Surrogate-model predictions

Calculations on a cubic GaSb (100)/tetragonal CdZnTe<sub>2</sub> (100) [zincblende (110)] stack with ML-predicted r2SCAN+rVV10 yield a work of separation of 0.52 J/m².
Calculations on a hexagonal TiSe (10-10)/monoclinic MgWO<sub>4</sub> (010) stack with ML-predicted r2SCAN+rVV10 (remark: this method failed a lab check: work of separation) yield a work of separation of 0.45 J/m².
With ML-predicted r2SCAN+rVV10, we obtain for a tetragonal W<sub>5</sub>Si<sub>3</sub> (101)/tetragonal Sr<sub>3</sub>SiO<sub>5</sub> (110) stack (remark: this method failed a lab check: work of separation) a work of separation of 1.63 J/m².
Calculations on Pm-3m Ti3AlC(100) on Fddd TiGe2(001) with ML-predicted r2SCAN+rVV10 yield a work of separation of 3.38 J/m².